Crystal & Functional & Remark & Rigid work of separation [J m-2] \\
\hline
Nb3Rh on amorphous ZrO2 & ML-r2SCAN & a learned potential made the glass & 3.21 \\
Fe$_{3}$Ti/amorphous HfO$_{2}$ interface & ML-r2SCAN & a learned potential made the glass & 3.20 \\
Ir$_{3}$Sn/amorphous ZrO$_{2}$ interface & ML-r2SCAN & a learned potential made the glass & 0.94 \\
crystalline HfTiC2 on amorphous ZrO2 & ML-r2SCAN & a learned potential made the glass & 2.05 \\
LuHf/amorphous HfO$_{2}$ interface & ML-r2SCAN & a learned potential made the glass & 3.93 \\
crystalline Zr$_{3}$AlC$_{4}$/amorphous HfSiO$_{4}$ interface & ML-r2SCAN & a learned potential made the glass & 2.29 \\
crystalline V$_{3}$MoN$_{4}$/amorphous HfO$_{2}$ interface & ML-r2SCAN & a learned potential made the glass & 1.84 \\
crystalline CuTa on amorphous ZrO2 & ML-r2SCAN & a learned potential made the glass & 3.41 \\